# Surrogate-model predictions for real and hypothetical materials

Calculations on trigonal CO (P3m1) with ML-r²SCANh yield an electronic contribution to the dielectric constant of 2.48. With ML-HSE06, we obtain for cubic Ba₂C₆LiMnN₆ (Fm3̄m) an electronic contribution to the dielectric constant of 3.19. With ML-HSE06, we obtain for monoclinic AgAuCdI₈Zn₂ (C2/c) an electronic contribution to the dielectric constant of 4.44. With ML-r2SCAN, we obtain for tetragonal O₆Sn₂Ti (P4₂/mnm) an electronic contribution to the dielectric constant of 4.86. With ML-r2SCAN, we obtain for CsGe (C2/c) an ε∞ (r2SCAN) of 6.42. Calculations on triclinic CuNa₂PS₄ (P1) with ML-HSE06 yield an electronic contribution to the dielectric constant of 4.32. Calculations on monoclinic As₂BaO₆ (C2/c) with ML-r2SCAN yield an electronic contribution to the dielectric constant of 3.15. Calculations on CaBe2P2 (P-3m1) with ML-r2SCAN yield an electronic contribution to the dielectric constant of 8.6.